Estimated by a model fitted to DFT

Crystal; Functional; Remark; W_sep [J/m2]
ZrN (100) covered by Ga (001); ML-predicted r²SCAN+rVV10; -; 1.63
Pt3Sn (111)/Ta-terminated tungsten carbide-type TaN (10−12); ML-predicted r²SCAN+rVV10; this method has passed no lab check, and failed one on pairs that react; 4.46
P6/mmm HfB2(0001) on R-3m Bi(0001); ML-predicted r²SCAN+rVV10; -; 1.78
Na (110) covered by V6Si5 (011); ML-predicted r²SCAN+rVV10; -; 1.15
Li3Sb (110) covered by Nb4AlC3 (0001); ML-predicted r²SCAN+rVV10; this method failed a lab check: work of separation; 2.21
Na3Sb (10-10) covered by La4Ti3O12 (0001); ML-predicted r²SCAN+rVV10; -; 1.18
Pm-3m AuZn(111) on Pm-3m Cu3Au(111); ML-predicted r²SCAN+rVV10; -; 2.53
Ba (110)/N-terminated tungsten carbide-type TaN (10−12); ML-predicted r²SCAN+rVV10; this method has passed no lab check, and failed one on pairs that react; 2.23